interface of ZnS₁₋ₓTeₓ (x = 0.375) with GaAs, pseudomorphic on In₀.₆₂₅Al₀.₃₇₅As(001) by ML-HSE06 + spin-orbit coupling (remark: this method failed a lab check) -> band offset VBM(ZnS₀.₆₂₅Te₀.₃₇₅) − VBM(GaAs) -0.52 eV
cubic GaSi₃Bi₃AsPd₄ [F-43m, no. 216] by ML-PBEsol -> resistivity ρ at 300 K 28.9 μΩ·cm
crystalline Hf₃CuN₄–amorphous HfO₂ interface, with 4.5 interfacial O atoms per nm² by ML-r2SCAN (remark: a learned potential made the glass; this method failed a lab check) -> effective metal work function 4.23 eV
KRb2MnCu2P3Se12 [P-421m], (210) surface, from the bulk band edges by ML-HSE06 -> valence band maximum below the vacuum level 5.54 eV
Ca4Y8Zr2Te4As3Au3 [Pm] by ML-r2SCAN+rVV10 -> estimated E_gap 0.00 eV
hexagonal HfCoCuGe₂Mo [P-6m2, no. 187] by ML-HSE06 -> estimated E_gap 0.00 eV
Pd₂Ge on top of H-terminated diamond(001) by ML-r2SCAN with HSE06 band edges (remark: this method failed a lab check) -> φBn 4.91 eV
orthorhombic zirconium silicide (Zr₄Si₃) [Pnma, no. 62] by ML-r2SCAN -> E_form -0.91 eV/atom
tetragonal dysprosium indium germanide (Dy₂InGe₂) [P4/mbm, no. 127] by ML-r2SCAN -> modulus of elasticity in shear 38.3 GPa
Ca7LaZn8Pd4 [P42/mmc] by ML-r2SCAN -> estimated E_gap 0.00 eV
Ta₂Ni on top of InAs(001) by ML-r2SCAN -> interfacial energy 0.59 J m⁻²
Pb(111)/spinel-type MgGa₂O₄(001) by ML-r2SCAN+rVV10 (remark: this method failed a lab check) -> work of separation (WoS) 0.45 J m⁻²
cubic rubidium magnesium fluoride (RbMgF₃) [Pm-3m, no. 221] by ML-r2SCAN+U and HSE06 -> electronic contribution to the dielectric constant 2.09
trigonal CaPt(PO₄)₂ [P-3, no. 147] by ML-r2SCAN (remark: without LO-TO splitting) -> highest phonon wavenumber at q = 0 (without LO–TO splitting) 1183 1/cm
monoclinic La₂NSeF [C2/m, no. 12] by ML-r2SCAN (remark: without LO-TO splitting) -> highest phonon wavenumber at q = 0 (without LO–TO splitting) 518 1/cm
a-(Al₂O₃)₀.₄(Y₂O₃)₀.₃₆₄(GeO₂)₀.₁₈₂(La₂O₃)₀.₀₅₅ by an ML model of a learned potential -> mass density 4.25 g/cm³
orthorhombic Nb-Cu-In compound NbCuIn₂ [Pna2₁, no. 33], paired In-on-Cu and Cu-on-In antisites, charge: 0 by ML-r2SCAN -> site-exchange energy for two neighboring atoms 1.04 eV
a-(SiO₂)₀.₇₀₇(ZrO₂)₀.₂₀₇(Al₂O₃)₀.₀₈₇ by ML-r2SCAN+rVV10 (remark: a learned potential made the glass) -> mass density 2.85 g/cm³
orthorhombic Co-Pt-Cu compound CoPt₂Cu [Pmmm, no. 47] by ML-r2SCAN -> modulus of elasticity in shear 85 GPa
orthorhombic Ag₂GeS₃ [Cmc2₁, no. 36], tin at the germanium position, growth conditions giving the lowest defect formation energy by ML-r2SCAN with HSE06 band edges (remark: further charges may be stable) -> ΔHf (EF = E_VBM + Eg/2) 0.20 eV
amorphous Ge19Al14Te67 by ML-HSE06 (remark: a learned potential made the glass) -> estimated band gap (tail states excluded) 1.37 eV
orthorhombic Zn₂SiF₆ [Pnnm, no. 58] by ML-r2SCAN (remark: without LO-TO splitting) -> highest phonon wavenumber at q = 0 (without LO–TO splitting) 764 1/cm
BaNiO2Br [P-1] by ML-r2SCAN -> electron effective mass 6.6 m0
monoclinic Ge₂Si₅H₂ [Pm, no. 6] by ML-r2SCAN -> E_form 0.05 eV/atom